Mn2Pd2Ti (space group C2/m) / ML-r²SCAN / product of electrical resistivity ρ and carrier mean free path λ: 20 ×10⁻¹⁶ Ω m²
Y<sub>4</sub>BiTe<sub>2</sub>P (space group P2/m) / ML-r2SCAN+rVV10 / minimum plasma energy ħω_p: 2.6 eV
RbLa2Cl7 (space group Pnma), at 300 K / ML-r2SCAN+rVV10 / frequency at which the normalised accumulated lattice thermal conductivity reaches 50%: 30 cm⁻¹
SrMnPtSe<sub>6</sub> (space group P312), evaluated at temperature T = 300 K / ML-r²SCAN / frequency at which the normalised accumulated lattice thermal conductivity reaches 50%: 42 cm⁻¹